Surrogate-model predictions for materials that may not exist (not first-principles results).

Cs$_{2}$RbScH$_{6}$(112) surface in P$\bar{4}$2$_{1}$m
functional: ML-r2SCAN
surface energy: 0.2 J/m2

interface of PbTiO$_{3}$ with Ba$_{0.5}$Pb$_{0.5}$Hf$_{0.25}$Sn$_{0.75}$O$_{3}$, coherently strained to (001)-oriented PbTiO$_{3}$
functional: an ML model of a dielectric-dependent hybrid + spin-orbit coupling
remark: this method failed a lab check
hole barrier from the first layer into the second: 0.9 eV

IrSi on amorphous SiO2
functional: ML-r2SCAN
remark: a learned potential made the glass; this method failed a lab check
effective work function: 4.4 eV

NbV$_{6}$W$_{2}$ in P$\bar{3}$m1
functional: ML-HSE06
estimated band gap: 0.0 eV